These calculated values have been blurred a little, so none is exact

hafnium oxide [#29], scandium–scandium defect pair (Sc<sub>Hf</sub>–Sc<sub>Hf</sub>)
functional: approximate HSE06
transition level below conduction band (0/-2): 4.79 eV

gallium nitride, hydrogen–cadmium defect pair (H<sub>i</sub>–Cd<sub>Ga</sub>)
functional: approximate HSE06
binding energy (positive if they attract) (between neutral defects): 3.81 eV